Estimates from a network trained on simulations for materials that may not exist.

When In0.75Al0.25As/Hg0.625Mg0.375Se0.75Te0.25 on GaSb(001) is calculated with ML-HSE06+SOC (remark: this method failed a lab check), the electron barrier from the first layer into the second is -0.2 eV.

We ran ML-HSE06+SOC on the Al₀.₀₆₂₅Ga₀.₉₃₇₅As₀.₁₈₇₅P₀.₈₁₂₅/GaAs₀.₁₈₇₅P₀.₈₁₂₅ heterojunction, pseudomorphic on Al₀.₇₅Ga₀.₂₅P(001) (remark: this method failed a lab check) and found that its electron barrier from the first layer into the second is 0.0 eV.

When the Hg₀.₁₈₇₅Mg₀.₈₁₂₅Se₀.₅₆₂₅Te₀.₄₃₇₅/In₀.₉₃₇₅Al₀.₀₆₂₅As₀.₄₃₇₅P₀.₅₆₂₅ heterojunction, pseudomorphic on In₀.₅Ga₀.₅As(001) is calculated with ML-HSE06+SOC (remark: this method failed a lab check), the electron barrier from the first layer into the second is -0.5 eV.

When AlAs/In0.4375Al0.5Ga0.0625P on InP(001) is calculated with ML-HSE06+SOC (remark: this method failed a lab check), the electron barrier from the first layer into the second is 0.0 eV.

We ran ML-HSE06+SOC on the Si₀.₈₇₅Ge₀.₁₂₅/Ge heterojunction, pseudomorphic on Si₀.₅Ge₀.₅(110) (remark: this method failed a lab check) and found that its electron barrier from the first layer into the second is 0.3 eV.

When the Al₀.₁₈₇₅Ga₀.₈₁₂₅N/In₀.₀₆₂₅Al₀.₉₃₇₅N heterojunction, pseudomorphic on AlN(0001) is calculated with ML-HSE06+SOC (remark: this method failed a lab check), the electron barrier from the first layer into the second is 0.8 eV.

When the Hg₀.₅Mg₀.₅S₀.₅₆₂₅Se₀.₄₃₇₅/InAs₀.₂₅P₀.₇₅ heterojunction, pseudomorphic on In₀.₇₅Al₀.₂₅As(001) is calculated with ML-HSE06+SOC (remark: this method failed a lab check), the electron barrier from the first layer into the second is 0.1 eV.

We ran ML-HSE06+SOC on the In₀.₀₆₂₅Ga₀.₉₃₇₅As₀.₅₆₂₅Sb₀.₄₃₇₅/InP heterojunction, pseudomorphic on Ge(110) (remark: this method failed a lab check) and found that its electron barrier from the first layer into the second is -0.1 eV.

We ran ML-HSE06+SOC on Zn0.25Cd0.75Se/Zn0.3125Cd0.625Mg0.0625S0.6875Se0.3125 on Zn0.25Cd0.75Se(001) (remark: this method failed a lab check) and found that its electron barrier from the first layer into the second is 0.2 eV.

We ran ML-HSE06+SOC on the In₀.₆₂₅Ga₀.₃₇₅As₀.₈₁₂₅P₀.₁₈₇₅/MgSe₀.₉₃₇₅Te₀.₀₆₂₅ heterojunction, pseudomorphic on InP(001) (remark: this method failed a lab check) and found that its electron barrier from the first layer into the second is 1.0 eV.

We ran ML-HSE06+SOC on the Al₀.₃₇₅Ga₀.₆₂₅N/In₀.₂₅Al₀.₇₅N heterojunction, pseudomorphic on AlN(0001) (remark: this method failed a lab check) and found that its electron barrier from the first layer into the second is -0.5 eV.

When the Cd₀.₂₅Zn₀.₇₅O/Al₀.₃₁₂₅Ga₀.₆₈₇₅N heterojunction, pseudomorphic on Al₀.₅Ga₀.₅N(0001) is calculated with ML-HSE06+SOC (remark: this method failed a lab check), the electron barrier from the first layer into the second is 1.3 eV.

We ran ML-HSE06+SOC on the AlP₀.₈₇₅Sb₀.₁₂₅/Zn₀.₈₇₅Cd₀.₁₂₅Se heterojunction, pseudomorphic on GaAs(001) (remark: this method failed a lab check) and found that its electron barrier from the first layer into the second is 0.1 eV.

When the In₀.₄₃₇₅Ga₀.₅₆₂₅As/AlAs₀.₉₃₇₅P₀.₀₆₂₅ heterojunction, pseudomorphic on AlP₀.₇₅Sb₀.₂₅(001) is calculated with ML-HSE06+SOC (remark: this method failed a lab check), the electron barrier from the first layer into the second is 0.4 eV.

We ran ML-HSE06+SOC on In0.5Al0.5P/In0.3125Al0.6875As on InP(001) (remark: this method failed a lab check) and found that its electron barrier from the first layer into the second is 0.2 eV.

When the Al₀.₆₂₅Ga₀.₃₇₅As/AlAs₀.₂₅P₀.₇₅ heterojunction, pseudomorphic on ZnSe(001) is calculated with ML-HSE06+SOC (remark: this method failed a lab check), the electron barrier from the first layer into the second is -0.5 eV.